Estimates, from a fitted model

For each compound: ML-estimated thermal conductivity k [W/mK]; ML-estimated volume per atom [Å³]
CeFe4Sn12: 5.00 21
Fe0.85Ru0.15Ge: 2.25 13.4
P2S5: 3.58 25
half-Heusler ZrNiSi: 9.4 15.0
H4C9IO2F8: 1.32 12.5
Er2Sc2Gd2Ge6O21: 2.85 13.1
Mg3Fe2Ge3P8: 3.97 18.2
AgGdSeO: 1.58 18.5
Se0.6S0.4: 1.57 27
YbZn2Bi2: 1.92 27
AlZnGa2SiN5: 12.0 10.8
Ba4ErB3S10: 0.86 24
Tl6NiTe2O10: 0.97 16.8
Ba0.58Sr0.42F2: 3.42 18.3
MgGeAs2 (magnesium germanium arsenide): 8.4 24
Sm2Zr2S7: 1.06 22